ML estimates for known or invented materials:

According to ML-r²SCAN, Zr5OsTe3 [Pnma] has a room-temperature resistivity of 147 μΩ·cm.